Estimated by a model fitted to DFT

surrogate r2SCAN+rVV10 run on tetragonal Hf₅Te₄(110) deposited on orthorhombic ScGe₂(010) finished: work of separation = 1.52 J/m²
surrogate r2SCAN+rVV10 run on cubic BeTe(110) deposited on cubic NaCl(100) finished: work of separation = 0.19 J/m²
surrogate r2SCAN+rVV10 run on P-6m2 TaN(11-20) on Cmcm Pd3S(110) finished: work of separation = 3.31 J/m²
surrogate r2SCAN+rVV10 run on rhombohedral LiPb(112̄0) deposited on cubic Bi₁₂SiO₂₀(110) (remark: this method failed a lab check: work of separation) finished: work of separation = 1.04 J/m²
surrogate r2SCAN+rVV10 run on cubic MgAg(100) deposited on orthorhombic Ti₃B₄(001) finished: work of separation = 2.23 J/m²
surrogate r2SCAN+rVV10 run on TaN(112̄0) [P6̄2m] deposited on orthorhombic MgB₄(101) (remark: this method failed a lab check: work of separation) finished: work of separation = 2.29 J/m²
surrogate r2SCAN+rVV10 run on tetragonal SnO₂(100) deposited on hexagonal GaS(0001) finished: work of separation = 0.29 J/m²
surrogate r2SCAN+rVV10 run on Bi(0001) on Si-ended Mo3Si(110) (A15 structure) (remark: this method has passed no lab check, and failed one on pairs that react) finished: work of separation = 1.01 J/m²
surrogate r2SCAN+rVV10 run on hexagonal Ru(0001) deposited on orthorhombic BaBr₂(100) (remark: this method failed a lab check: work of separation) finished: work of separation = 0.85 J/m²
surrogate r2SCAN+rVV10 run on tetragonal Mo₃B₂(100) deposited on tetragonal Ta₂Ni(110) finished: work of separation = 5.19 J/m²
surrogate r2SCAN+rVV10 run on P213 PtAl(111) on P42/nmc Nb4O5(201) finished: work of separation = 2.28 J/m²
surrogate r2SCAN+rVV10 run on P42/mnm MoO2(100) on I41md TaAs(101) finished: work of separation = 1.47 J/m²
surrogate r2SCAN+rVV10 run on cubic CsH(100) deposited on cubic RuTe₂(100) finished: work of separation = 0.35 J/m²
surrogate r2SCAN+rVV10 run on tetragonal Sr₂ZnN₂(001) deposited on tetragonal AlInP₂(100) [zincblende (110)] finished: work of separation = 1.11 J/m²
surrogate r2SCAN+rVV10 run on tetragonal YSi₂(001) deposited on rhombohedral Sr₂NBr(0001) (remark: this method failed a lab check: work of separation) finished: work of separation = 0.31 J/m²
surrogate r2SCAN+rVV10 run on film of Al(001) on Mo-ended A15-structured Mo₃Si(001) (remark: this method has passed no lab check, and failed one on pairs that react) finished: work of separation = 3.81 J/m²